Surrogate-model predictions for known or invented materials (not simulated directly).

At the ML-r²SCAN+rVV10 level, triclinic Ge₁₅H₁₁Br₂CuN₂O in No. 2 shows a formation energy of -0.15 eV per atom. At the ML-r²SCAN+rVV10 level, Ba3La3YO8 in R-3m shows a Drude plasma energy ħΩ_p of 2.84 eV. According to ML-r2SCAN, amorphous Si74B26 oxynitride with 16% N (remark: a learned potential made the glass) has a static dielectric constant of 4.15. According to ML-HSE06 + SOC, the In₀.₃₁₂₅Al₀.₁₂₅Ga₀.₅₆₂₅N/AlN heterojunction (substrate: Al₀.₇₅Ga₀.₂₅N(0001)) (remark: this method failed a lab check) has a conduction band lineup (AlN measured from In₀.₃₁₂₅Al₀.₁₂₅Ga₀.₅₆₂₅N) of 1.72 eV.